Calculated results with some random noise added

Calculations on C on Si's site next to a vacancy of O in α-quartz SiO2 (space group P3221) with approximate DFT-HSE06 (remark: C_Si–v_O(+2) may not be converged) yield a pairing energy for C_Si^0 + V_O^2+ ⇌ (C_Si–V_O)^2+ (isolated defects minus complex) of 3.37 eV.
Calculations on the Al_Hf-Si_Hf associate in hafnium oxide (HfO2) (space group Pca2_1) with approximate DFT-HSE06 yield a pairing energy for Al_Hf^0 + Si_Hf^0 ⇌ (Al_Hf–Si_Hf)^0 (isolated defects minus complex) of 0.98 eV.
With approximate DFT-HSE06, we obtain for the B_Si-Mg_Si associate in beta-silicon nitride (remark: the host may rearrange around B_Si–Mg_Si(+1)) a pairing energy for EF at the VBM (isolated defects minus complex) of 1.35 eV.
With approximate DFT-HSE06, we obtain for the Al_Si-Al_Si associate in hafnon (hafnium silicate) a pairing energy for EF at the CBM (isolated defects minus complex) of -0.47 eV.
With approximate DFT-HSE06, we obtain for the O_N-V_B associate in c-boron nitride a pairing energy for EF at the VBM (isolated defects minus complex) of 0.76 eV.
With approximate DFT-HSE06, we obtain for the Nb_Zr-Si_Zr associate in monoclinic zirconia a pairing energy for Nb_Zr^- + Si_Zr^0 ⇌ (Nb_Zr–Si_Zr)^- (isolated defects minus complex) of -0.53 eV.
With approximate DFT-HSE06, we obtain for the Si_Hf-V_O associate in HZO (HfZrO4) (space group Pc) (alloy in an ordered configuration) a pairing energy for Si_Hf^0 + V_O^0 ⇌ (Si_Hf–V_O)^0 (isolated defects minus complex) of 0.53 eV.
Calculations on the C_N-H_i associate in gallium nitride (GaN) with approximate DFT-HSE06 yield a pairing energy for C_N^- + H_i^+ ⇌ (C_N–H_i)^0 (isolated defects minus complex) of 1.33 eV.